C49-TiSi2 on H-terminated diamond(001) by ML-r²SCAN with HSE06 band edges (remark: this method failed a lab check) → Schottky barrier height for electrons 4.84 eV
HfC on Si(001) by ML-r²SCAN with HSE06 band edges (remark: this method failed a lab check) → Schottky barrier height for electrons 0.33 eV
ZrNi2Ga/GaN(10-10) by ML-r²SCAN with HSE06 band edges (remark: this method failed a lab check) → Schottky barrier height for electrons 0.87 eV
LaPd5/Cd2SeTe(001) by ML-r²SCAN with HSE06 band edges (remark: this method failed a lab check) → Schottky barrier height for electrons -0.15 eV
ScSi/diamond(110) by ML-r²SCAN with HSE06 band edges (remark: this method failed a lab check) → Schottky barrier height for electrons 4.29 eV
Tl/AlGaN2(000-1) by ML-r²SCAN with HSE06 band edges (remark: this method failed a lab check) → Schottky barrier height for electrons 3.11 eV
Er5Ga3/In2AsP(001) by ML-r²SCAN with HSE06 band edges (remark: this method failed a lab check; 4f levels left out) → Schottky barrier height for electrons -0.30 eV
HfNi2Si2 on Si(110) by ML-r²SCAN with HSE06 band edges (remark: this method failed a lab check) → Schottky barrier height for electrons 0.51 eV
Ti5Sn3/Ge(111) by ML-r²SCAN with HSE06 band edges (remark: this method failed a lab check) → Schottky barrier height for electrons 0.57 eV
ReSi/SiGe(100) by ML-r²SCAN with HSE06 band edges (remark: this method failed a lab check) → Schottky barrier height for electrons 0.79 eV
LuB2/AlGaN2(10-10) by ML-r²SCAN with HSE06 band edges (remark: this method failed a lab check) → Schottky barrier height for electrons 1.70 eV
Y5Ge3/ZnSe(001) by ML-r²SCAN with HSE06 band edges (remark: this method failed a lab check) → Schottky barrier height for electrons 0.44 eV
Rh/4H-SiC(000-1) by ML-r²SCAN with HSE06 band edges (remark: this method failed a lab check) → Schottky barrier height for electrons 1.23 eV
NbO/ZnTe(001) by ML-r²SCAN with HSE06 band edges (remark: this method failed a lab check) → Schottky barrier height for electrons 1.44 eV
NbPtSi/4H-SiC(0001) by ML-r²SCAN with HSE06 band edges (remark: this method failed a lab check) → Schottky barrier height for electrons 1.58 eV
BeCu on InGaAs2(001) by ML-r²SCAN with HSE06 band edges (remark: this method failed a lab check) → Schottky barrier height for electrons -0.05 eV
EuSi2/CdS(10-10) by ML-r²SCAN with HSE06 band edges (remark: this method failed a lab check) → Schottky barrier height for electrons -0.05 eV
YGa2/In2AsP(110) by ML-r²SCAN with HSE06 band edges (remark: this method failed a lab check) → Schottky barrier height for electrons -0.21 eV
TaB2 on 4H-SiC(000-1) by ML-r²SCAN with HSE06 band edges (remark: this method failed a lab check) → Schottky barrier height for electrons 0.34 eV
Zr5Pb3/Si(111) by ML-r²SCAN with HSE06 band edges (remark: this method failed a lab check) → Schottky barrier height for electrons 0.33 eV
VH2/Si(111), with segregated N by ML-r²SCAN with HSE06 band edges (remark: this method failed a lab check) → Schottky barrier height for electrons 0.39 eV
Nb3Ga2/Si(110), with segregated As by ML-r²SCAN with HSE06 band edges (remark: this method failed a lab check) → Schottky barrier height for electrons 0.30 eV
CaPb3/InAs(100) by ML-r²SCAN with HSE06 band edges (remark: this method failed a lab check) → Schottky barrier height for electrons -0.68 eV
Sc5Pb3/SiGe(100) by ML-r²SCAN with HSE06 band edges (remark: this method failed a lab check) → Schottky barrier height for electrons 0.31 eV
VNi3 on Si(110), with segregated Te by ML-r²SCAN with HSE06 band edges (remark: this method failed a lab check) → Schottky barrier height for electrons 0.34 eV
ZrGe/GaN(0001) by ML-r²SCAN with HSE06 band edges (remark: this method failed a lab check) → Schottky barrier height for electrons 0.92 eV
Ti5Sn3/AlN(000-1) by ML-r²SCAN with HSE06 band edges (remark: this method failed a lab check) → Schottky barrier height for electrons 2.45 eV
Hf5Si3 on F-terminated diamond(001) by ML-r²SCAN with HSE06 band edges (remark: this method failed a lab check) → Schottky barrier height for electrons 0.51 eV
Mg2La/InAlAs2(110) by ML-r²SCAN with HSE06 band edges (remark: this method failed a lab check) → Schottky barrier height for electrons 0.31 eV
ZrRh3/InP(110) by ML-r²SCAN with HSE06 band edges (remark: this method failed a lab check) → Schottky barrier height for electrons 0.37 eV
Mo3Ge/c-BN(001) by ML-r²SCAN with HSE06 band edges (remark: this method failed a lab check) → Schottky barrier height for electrons 3.41 eV
TiSb2/AlGaN2(000-1) by ML-r²SCAN with HSE06 band edges (remark: this method failed a lab check) → Schottky barrier height for electrons 1.41 eV